Surrogate-model predictions

{"formula": "monoclinic HfO2", "sg": "P21/c", "case": "complex of boron substituting for hafnium and lithium in place of one hafnium atom", "xc": "ML-predicted HSE06", "binding energy with the Fermi level at the conduction band's bottom [eV]": -0.59}
{"formula": "β-Ga2O3", "case": "Si-on-Ga substitution paired with Ag occupying one Ga site at nearest-neighbour distance", "xc": "ML-estimated HSE06", "stabilization energy of the pair in Ag_Ga(-2) + Si_Ga(+1) → Ag_Ga–Si_Ga(-1) [eV]": 0.98}
{"formula": "Hf0.5Zr0.5O2 in hafnia's polar orthorhombic form, with Hf and Zr in alternate (001) planes", "case": "N_O-Si_O pair", "xc": "ML-HSE06", "stabilization energy of the pair in N_O(+1) + Si_O(+6) → N_O–Si_O(+7) [eV]": 0.74}
{"formula": "wurtzite GaN", "case": "O atom at an interstitial site beside C on the N site", "xc": "surrogate HSE06", "equilibrium binding energy at mid-gap [eV]": 0.52}
{"formula": "4H-SiC", "case": "nearest-neighbour configuration of a single As atom replacing Si and substitutional Bi on the C site", "xc": "estimated HSE06", "reaction energy gain for As_Si(+1) + Bi_C(-1) → As_Si–Bi_C(0) [eV]": 0.92}
{"formula": "monoclinic ZrO2", "case": "F on O's site next to interstitial N", "xc": "ML-predicted HSE06", "binding energy in the neutral charge state [eV]": 3}
{"formula": "θ-Al2O3", "sg": "C2/m", "case": "substitutional P on the O sublattice next to a Co interstitial", "xc": "ML-HSE06", "energy lowering upon pairing, P_O(+1) + Co_i(+1) → P_O–Co_i(+2) [eV]": 0.76}